Output of a DFT surrogate for real and hypothetical materials (not simulated directly)

[ML-DFT-r2SCAN] bismuth titanium oxide BiTi2O4 (space group I41/a, tetragonal): bulk modulus under hydrostatic loading = 122 GPa
[ML-DFT-r2SCAN] Sr3CaLa4P8Pt8 (space group P42/mmc, tetragonal): bulk modulus under hydrostatic loading = 108 GPa
[ML-DFT-r2SCAN] intermetallic PaZrAu (space group I4mm, tetragonal): bulk modulus under hydrostatic loading = 121 GPa
[ML-DFT-r2SCAN] intermetallic Y3NbLa8 (space group R3m, rhombohedral): bulk modulus under hydrostatic loading = 30 GPa
[ML-DFT-r2SCAN] Hf2Sc6Ge6Pd7Rh3 (space group R3m, rhombohedral): bulk modulus under hydrostatic loading = 146 GPa
[ML-DFT-r2SCAN] Y4Mn3Al2Mo3O24 (space group I-4, tetragonal): bulk modulus under hydrostatic loading = 162 GPa
[ML-r2SCAN+U] copper scandium oxide Cu3ScO6 (space group C2/m, monoclinic): bulk modulus under hydrostatic loading = 91 GPa
[ML-DFT-r2SCAN] ScCo2P2 (space group P4/nmm): bulk modulus under hydrostatic loading = 184 GPa